These calculated values have been blurred a little, so none is exact

With approximate HSE06, we obtain for lithium replacing a gallium atom beside aluminum in place of one gallium atom in wurtzite GaN [P63mc] a 0/-1 transition level relative to the CBM (downward) of 2.79 eV.